A fitted model's guesses for possibly hypothetical materials (not first-principles results)

Task: estimate the ML-r2SCAN+rVV10 with HSE06 band edges result for the Pb interstitial (Pb_{i}) in BiIn2GaS6 (P21/m) (in the growth regime where the defect forms most readily) (remark: further charges may be stable).
Answer: defect formation enthalpy with the Fermi energy at midgap 1.3 eV

Task: estimate the ML-r²SCAN result for Er2GeO5 (C2/c) (remark: without LO-TO splitting).
Answer: highest optical phonon frequency at Γ 848 1/cm

Q: What does ML-r²SCAN give for ScSi on top of H-terminated diamond(001)?
A: The areal energy density of the interface is 1.6 J/m2.

Q: What does ML-HSE06+SOC give for the MgS1−xSex (x = 0.125)/InAs1−xPx (x = 0.875) interface, pseudomorphic on InP(001) (remark: this method failed a lab check)?
A: The CBM of the second layer relative to the first layer is -1.0 eV.

Task: estimate the ML-HSE06+SOC result for the InxGa1−xN (x = 0.125)/AlxGa1−xN (x = 0.625) interface, pseudomorphic on Al0.1875Ga0.8125N(0001) (remark: this method failed a lab check).
Answer: VBM of the first layer relative to the second layer 0.6 eV

Task: estimate the ML-r2SCAN+rVV10 result for Ge14H18Cl2N6O6Zn (P-1).
Answer: hole effective mass 5 mₑ

Task: estimate the ML model of a dielectric-dependent hybrid+SOC result for β-AlIn0.25Ga0.75O3/β-Al1.5In0.25Ga0.25O3 on β-Al1.5In0.25Ga0.25O3(001) (remark: this method failed a lab check).
Answer: VBM of the first layer relative to the second layer 0.2 eV

Q: What does ML-r2SCAN+U give for K3Ca2SbO6 (P6322)?
A: The enthalpy of formation is -2.3 eV per atom.